Estimates for ideal, clean interfaces

Pm-3m LaPd3(100) on top of I4/mmm NbPd3(001) | surrogate r2SCAN+rVV10 | work of interfacial separation: 4.55 J/m²
P2_1/m MoTe2(001) on top of Fm-3m Cu(100) | surrogate r2SCAN+rVV10 | work of interfacial separation: 1.23 J/m²
P63/mmc V2AlC(0001) on Pm-3n V3Sn(110) | surrogate r2SCAN+rVV10 | work of interfacial separation: 5.05 J/m²
Fm-3m Co2FeAl(110) on top of P-3m1 Ba3MgNb2O9(10-12) | surrogate r2SCAN+rVV10 (remark: this method failed a lab check: work of separation) | work of interfacial separation: 1.35 J/m²
I4/mmm TiAl3(101) on I41/a HfGeO4(001) | surrogate r2SCAN+rVV10 (remark: this method failed a lab check: work of separation) | work of interfacial separation: 2.21 J/m²
I4/mcm TiSb2(110) on top of Pm-3m Ni3Si(110) | surrogate r2SCAN+rVV10 | work of interfacial separation: 3.44 J/m²
Pa-3 CuS2(110) on top of Fm-3m GeTe(110) | surrogate r2SCAN+rVV10 (remark: this method failed a lab check: work of separation) | work of interfacial separation: 0.85 J/m²
P-62m Pd2Si(0001) on top of Fm-3m Pd(100) | surrogate r2SCAN+rVV10 | work of interfacial separation: 3.56 J/m²